Estimates, from a fitted model

Columns: ML-estimated band gap [electron volts]; ML-estimated average volume per atom [Å³]; ML-estimated energy of formation [eV/atom]
hexagonal In0.25Al0.75N (indium aluminum nitride) (No. 186) = 3.95, 11.55, -1.21
Tl0.03TePb0.97 = 0.32, 33.3, -0.36
B2 Cd1 O6 Sr2 = 4.76, 12.43, -2.79
BaZr3O7 (barium zirconium oxide) = 5.02, 13.63, -3.74
orthorhombic C4H19Cs19Cd7N4S19 (No. 63) = 2.91, 24.4, -0.72
Co2PHO5 (Pnnm) = 4.02, 11.07, -1.81
La3Fe5O12 (lanthanum iron oxide) = 2.02, 12.91, -2.56
NiAs2C2 = 1.01, 16.84, 0.52
Ca0.33Ba0.67O = 4.68, 18.75, -3.00
Sr1.67Co1.33O4 (strontium cobalt oxide) = 0.92, 12.76, -2.19
Ba1 Ge1 S4 Sr1 = 3.42, 26.3, -1.68
Ge1 Rb1 Sb1 = 0.66, 33.9, -0.34
Na0.4K0.6F (sodium potassium fluoride) = 10.51, 16.17, -2.96
MoSeO = 1.44, 15.85, -1.35
K2BaSnS4 (potassium barium tin sulfide) = 3.30, 28.7, -1.45
Co2RhTaO4 (cobalt rhodium tantalum oxide) = 1.67, 11.00, -1.72
Sr1.75Ba0.25DyNbO6 = 3.87, 14.32, -3.40
Y0.97Ti0.03CuSe2 (yttrium titanium copper selenide) = 1.57, 22.8, -1.38
Er8Ga2S15 = 2.77, 22.1, -2.03
Cs2Se0.04Te0.96Br6 = 2.17, 36.0, -1.19
cubic RbBaF3 (rubidium barium fluoride) (No. 221) = 9.86, 22.0, -3.63
trigonal As2 Ba3 S8 (No. 164) = 2.41, 26.7, -1.32
Cd0.37Ca0.63CO3 = 5.47, 11.69, -2.14
YBe2In5S11 (yttrium beryllium indium sulfide) = 2.32, 21.2, -1.03